# Predictions of a model fitted to DFT for known or invented materials (not calculations)

TaOsTe₄ [Pmn2₁, no. 31], (110) facet
functional: ML-r2SCAN meta-GGA
workfunction: 4.8 eV

Ni₉ZnGa₈ [P3̄1m, no. 162], (21̄1̄1) facet
functional: ML-r2SCAN meta-GGA
workfunction: 4.8 eV

La₆ScIn [P4/mmm, no. 123], (104) facet
functional: ML-r2SCAN meta-GGA
workfunction: 3.1 eV

Co₂CrN₃ [Imm2, no. 44], (100) facet
functional: ML-r2SCAN meta-GGA
workfunction: 4.8 eV